# Estimates from a network trained on simulations for real and hypothetical materials (not simulated directly)

With ML-r²SCAN with HSE06 band edges, we obtain for an O-site vacancy (V_O) in C4H5BK2O7 (space group P212121, No. 19) (remark: further charges may be stable) a (+1/0) thermodynamic transition level above the valence band edge of 1.76 eV. Calculations on a P-for-S substitution (P_S) in GeS2 (space group P42/nmc, No. 137) with ML-HSE06 (remark: further charges may be stable) yield a (+1/0) thermodynamic transition level above the valence band edge of 1.11 eV. Calculations on a N self-interstitial (N_i) in InGe3N5 (space group Pm, No. 6) with ML-r²SCAN with HSE06 band edges (remark: further charges may be stable) yield a (+1/0) thermodynamic transition level above the valence band edge of 1.37 eV. Calculations on an O-for-N substitution (O_N) in GaLuN2 (space group I-42d, No. 122) with ML-HSE06 (remark: further charges may be stable) yield a (+1/0) thermodynamic transition level above the valence band edge of 3.12 eV. Calculations on an As-on-Ga antisite (As_Ga) in Ga8As7P (space group F-43m, No. 216) with ML-r²SCAN+rVV10 with HSE06 band edges (remark: further charges may be stable) yield a (+1/0) thermodynamic transition level above the valence band edge of 0.79 eV. Calculations on an Er-for-Hg substitution (Er_Hg) in HgAg2GeTe2Se2 (space group C2, No. 5) with ML-r²SCAN+rVV10 with HSE06 band edges (remark: further charges may be stable; 4f levels left out) yield a (+1/0) thermodynamic transition level above the valence band edge of 0.56 eV. Calculations on an As self-interstitial (As_i) in InAsS3 (space group C2/m, No. 12) with ML-HSE06 (remark: further charges may be stable) yield a (+1/0) thermodynamic transition level above the valence band edge of 1.34 eV. With ML-DD-RSH-CAM, we obtain for a S self-interstitial (S_i) in Pr2S6Se (space group Ccce, No. 68) (remark: further charges may be stable; 4f levels left out) a (+1/0) thermodynamic transition level above the valence band edge of 0.50 eV. Calculations on V on Cu's site in Cu2In2Te3S (space group C2) with ML-r²SCAN+rVV10 with HSE06 band edges (remark: further charges may be stable) yield a (+1/0) thermodynamic transition level above the valence band edge of 0.98 eV. With ML-r²SCAN with HSE06 band edges, we obtain for a Nb-for-Ti substitution (Nb_Ti) in Ti4Li2O9 (space group C2/m, No. 12) (remark: further charges may be stable) a (+1/0) thermodynamic transition level above the valence band edge of 4.12 eV. Calculations on a F-for-O substitution (F_O) in GaInZn3O6 (space group R3m, No. 160) with ML-r²SCAN with HSE06 band edges (remark: further charges may be stable) yield a (+1/0) thermodynamic transition level above the valence band edge of 2.80 eV. With ML-HSE06, we obtain for Br on S's site in Cd4TeSeS2 (space group I-42m) (remark: further charges may be stable) a (+1/0) thermodynamic transition level above the valence band edge of 1.62 eV.